Values estimated by a neural network for possibly hypothetical materials (not first-principles results).

ML-DFT-HSE06 run on ZnIn2O4 in Fd-3m, no. 227, substitutional nitrogen on the oxygen site (NO) (remark: further charges may be stable) finished: donor level (1+/0) above E_v = 1.1 eV
ML-r2SCAN+rVV10 run on As3Te2Se2 in C2/m, no. 12 finished: ω_p = 3.9 eV
ML-DFT-r2SCAN run on CaGa2P2 in P63/mmc finished: effective mass of electrons = 0.4 mₑ
ML-DFT-r2SCAN run on ZnGa2SiO6 in P4/nmm, no. 129 (remark: without LO-TO splitting) finished: highest Γ-point phonon frequency = 1000 cm-1